crystal; symmetry; case; method; remark; result
LuGaTeO6; P312; Te on Ga's site, in the growth that favours it most; ML-r2SCAN with HSE06 band edges; further charges may be stable; defect formation energy with EF halfway between the VBM and CBM 1.03 eV
CdTe (001) contacted by TiSb₂; -; -; ML-r2SCAN with HSE06 band edges; this method failed a lab check; n-type Schottky barrier height 0.42 eV
amorphous Si52La27Y21 oxide; -; -; ML-r2SCAN+rVV10; a learned potential made the glass; ΔEf -3.42 eV atom⁻¹
Hf₂Mg₂NbZn₂In; #225; -; ML-r2SCAN meta-GGA; -; plasma frequency ωp 2.81 eV
(3 3 1) BaTi₂Al₂₀ surface; #227; -; ML-r2SCAN meta-GGA; -; surface formation energy 1.11 J m-2
Ga5As3Se3; Cm; C on As's site; ML-HSE06 hybrid DFT; further charges may be stable; (0/-) acceptor level above the valence band 0.05 eV
Fe₅₉Co₁₉Hf₁₃Al₉ metallic glass (at.%); -; -; ML-r2SCAN meta-GGA; a learned potential made the glass; material density 8.83 g cm⁻³
CaMgMn8Co4N24; P2; -; ML-HSE06 hybrid DFT; -; estimated band gap 0.06 eV
H-terminated diamond (111) contacted by NbAl₃; -; -; ML-r2SCAN with HSE06 band edges; this method failed a lab check; n-type Schottky barrier height 4.77 eV
K₂EuI₄; #55; -; ML-r2SCAN+rVV10; -; estimated band gap 1.21 eV
GeNb₈C₉; #146; -; ML-r2SCAN+rVV10; -; formation enthalpy -0.49 eV atom⁻¹
amorphous SiO2/HfO2 with an oxide layer of Sc; -; -; ML-r2SCAN meta-GGA; "a learned potential made the glass; this method failed a lab check; the HfO2 is largely crystalline"; ΔVt -0.118 V